Estimates for ideal, clean interfaces

ML-predicted r2SCAN+rVV10 predicts that R-3m KLaO2(0001) on F-43m BP(111)B has a work of separation of 0.65 J/m².

ML-predicted r2SCAN+rVV10 gives YCuO2(10-10) deposited on LiCl(100) a work of separation of 0.92 J/m².

ML-predicted r2SCAN+rVV10 predicts that NbAs(101) deposited on OsP2(010) (remark: this method failed a lab check: work of separation) has a work of separation of 2.27 J/m².

ML-predicted r2SCAN+rVV10 predicts that P63/mmc MnAs(10-10) on Pm-3m YZn(100) has a work of separation of 2.53 J/m².

ML-predicted r2SCAN+rVV10 predicts that Pt(100) deposited on CrB(111) has a work of separation of 4.68 J/m².

ML-predicted r2SCAN+rVV10 gives MgGeP2(110) deposited on ε-GaSe(0001) a work of separation of 0.21 J/m².

ML-predicted r2SCAN+rVV10 predicts that Pb(110) deposited on TaN(11-20) (P-6m2) has a work of separation of 2.08 J/m².

ML-predicted r2SCAN+rVV10 predicts that Nb3Ge(100) deposited on Cu3Au(110) has a work of separation of 3.81 J/m².

ML-predicted r2SCAN+rVV10 predicts that P63/mcm Zr5Al3C(0001) on Pnma Ru2Si(100) has a work of separation of 4.79 J/m².

ML-predicted r2SCAN+rVV10 gives WO3(001) deposited on SrTiN2(001) a work of separation of 0.86 J/m².

ML-predicted r2SCAN+rVV10 predicts that Hf2Ge(101) deposited on RuB2(110) has a work of separation of 3.53 J/m².

ML-predicted r2SCAN+rVV10 predicts that Pt3Sn(111) on a HfC(001) substrate (remark: this method has passed no lab check, and failed one on pairs that react) has a work of separation of 2.59 J/m².

ML-predicted r2SCAN+rVV10 gives Zr3GeO8(101) deposited on ZnSnP2(110) a work of separation of 1.39 J/m².

ML-predicted r2SCAN+rVV10 predicts that Cu(111) deposited on TmTl(111) has a work of separation of 2.32 J/m².

ML-predicted r2SCAN+rVV10 gives Sr(001) on a BaF2(110) substrate (remark: this method failed a lab check: a work of adhesion's change between two substrates) a work of separation of 0.65 J/m².

ML-predicted r2SCAN+rVV10 gives Au(111) deposited on CuBS2(103) (remark: this method failed a lab check: work of separation) a work of separation of 0.9 J/m².